Estimates from a network trained on simulations for known or invented materials.

Q: What does ML-r2SCAN give for intermetallic CrPd6Au5 [No. 10]?
A: The interband ε2 (0.5 eV) is 97.

Task: estimate the ML-r2SCAN+U result for the nickel indium oxide NiIn2O4 [No. 46].
Answer: predicted least direct gap slope with log volume -0.9 eV

Task: estimate the ML-r2SCAN+U shifted to the HSE06 gap result for Sr3VSi2Se8 [P-3m1].
Answer: refractive index at 589 nm (along c) 2.5

Q: What does ML-r2SCAN give for intermetallic CaPd4GaZn2 [No. 166]?
A: The states at the Fermi level is 0.42 per eV per atom.

Task: estimate the ML-r2SCAN result for Ca5Ti4Ga [P4/mmm].
Answer: permittivity at 633 nm (ε2) 14

Task: estimate the ML-r2SCAN+rVV10 with HSE06 band edges result for R-3m PtCoO2(0001) on I4/mmm Cs2HgO2(110), fit 3 (remark: this method failed a lab check).
Answer: hole barrier 2.4 eV

Q: What does ML-r2SCAN give for Cu2PtSnO5 [Pm]?
A: The largest atomic moment is 0.6 μB.

Task: estimate the ML-r2SCAN result for La6Mg24NiBi2 [Fm-3m].
Answer: transverse sound speed 2.5 km/s

Q: What does ML-r2SCAN give for NaLi5Ag2Mo8B18F2 [P3m1]?
A: The net moment is 0.00 μB per atom.

Q: What does ML-r2SCAN give for intermetallic ScMg2Sn3 [No. 65]?
A: The permittivity at 633 nm (ε2) is 20.

Q: What does ML-r2SCAN give for beta-NaFeO2-type CdGeN2?
A: The vibrational free energy (600 K) is -45 meV/atom.

Task: estimate the ML-r2SCAN result for CrRh3Au4 [P-43m].
Answer: interband ε2 (1.25 eV) 42

Task: estimate the ML-r2SCAN+SOC result for C9H12BNO4 [P21].
Answer: conduction spin splitting 0 meV

Q: What does ML-r2SCAN give for intermetallic VAg2In2 [No. 15]?
A: The interband ε2 (3 eV) is 17.

Task: estimate the ML-r2SCAN+SOC result for Ba2Cd(BO3)2 [No. 12].
Answer: valence spin splitting 0.0 meV

Q: What does ML-r2SCAN with HSE06 band edges give for Cl on Te's site in BiCuTe2 [P2/m] (in the growth that favours it most) (remark: further charges may be stable)?
A: The formation energy with Fermi level at valence band top (charge 0) is 0.9 eV.